Machine-learning estimates, not calculations

formula, space group, case, theory, result
baddeleyite-type HfO2, -, B on Hf's site next to N on O's site, ML-predicted HSE06, binding energy (attraction positive) for B_Hf(-1) + N_O(+4) → B_Hf–N_O(+3) 3.96 eV
quartz (SiO2), P3221, extra H atom between lattice sites and Fe substituting for Si on neighbouring sites, estimated HSE06, defect-pair binding energy for Fe_Si(-1) + H_i(+1) → Fe_Si–H_i(0) 1.74 eV